- Fe16 O15 (R-3m): ML-DFT (r2SCAN) bare plasma frequency ωpl 1.02 eV
- Al1 P3 Si1 (Pnma), P-site N, under the most favorable growth conditions for the defect: ML-r2SCAN with HSE06 band edges (remark: further charges may be stable) E_form (EF at midgap) 1.91 eV
- Hf3Mg3In3PdPt2 (P3m1): ML-DFT (r2SCAN) bare plasma frequency ωpl 2.62 eV
- B6 In1 O18 Sc1 Sr6 (R-3): ML-r2SCANh static k value 10.6
- a-H16O7Si60Ti17 (2.033 g/cm3): ML-r2SCAN+rVV10 (remark: a learned potential made the glass) formation energy relative to the pure elements -0.31 eV/atom
- trigonal CaMg2As2(0001)/tetragonal ScPO4(100): ML-r2SCAN+rVV10 (remark: this method failed a lab check) interfacial work of separation 0.72 J m⁻²
- Ga9 K1 Ni2 (P-62m), (11-21) slab: ML-DFT (r2SCAN) specific surface energy 0.72 J m⁻²
- Cd1 Cs3 Te3 (C2/m): ML-hybrid DFT (HSE06) high-frequency relative permittivity 4.55